Surrogate-model predictions

orthorhombic CrB4(100)/monoclinic GdTaO4(001); ML-estimated r²SCAN+rVV10 (remark: this method failed a lab check: work of separation); interfacial work of separation: 2.09 J/m^2
I41/amd Mo2N(101) on I4/mcm Mo5Ge3(100); ML-estimated r²SCAN+rVV10; interfacial work of separation: 3.77 J/m^2
La(001) on Li3PO4(110) (lithiophosphate structure); ML-estimated r²SCAN+rVV10 (remark: this method failed a lab check: a work of adhesion's change between two substrates); interfacial work of separation: 0.52 J/m^2
C2/c SrSiO3(100) on R-3m CaCN2(01-12); ML-estimated r²SCAN+rVV10; interfacial work of separation: 0.78 J/m^2